Machine-learning estimates, not calculations

compound, symmetry, system, functional, remark, result
theta-Al2O3, -, C(O)-Cl(O), ML-hybrid DFT (HSE06), -, "binding energy Eb (C(O)[3+] + Cl(O)[+] -> (C(O)–Cl(O))[4+], > 0 is attractive) -0.99 eV"
beta-Ga2O3, -, Be(i)-N(i), estimated hybrid DFT (HSE06), -, "binding energy Eb (Fermi level in the middle of the gap, > 0 is attractive) 0.97 eV"
fluorite CaF2, -, C(F)-O(F), ML-estimated hybrid DFT (HSE06), shallow levels aren't counted, E(+/0) - E_VBM 5.05 eV
cassiterite (SnO2), -, Na(Sn)-S(O), ML-estimated hybrid DFT (HSE06), shallow levels aren't counted, E(5+/3+) - E_VBM 0.98 eV
4H-SiC, P63mc, C on Si's site next to interstitial Cl, ML-estimated hybrid DFT (HSE06), -, "binding energy Eb (C(Si)[0] + Cl(i)[+] -> (C(Si)–Cl(i))[+], > 0 is attractive) 1.52 eV"
m-HfO2, -, C(O)-Mo(Hf), ML-hybrid DFT (HSE06), shallow levels aren't counted, E(2−/3−) - E_VBM 5.41 eV
h-BN, P63/mmc, Al(B)-Na(i), ML-estimated hybrid DFT (HSE06), -, "binding energy Eb (Al(B)[0] + Na(i)[+] -> (Al(B)–Na(i))[+], > 0 is attractive) 0.52 eV"
orthorhombic Si2N2O, Cmc21, Cd(Si)-Se(N), ML-estimated hybrid DFT (HSE06), -, "binding energy Eb (Cd(Si)[2−] + Se(N)[−] -> (Cd(Si)–Se(N))[3−], > 0 is attractive) -0.49 eV"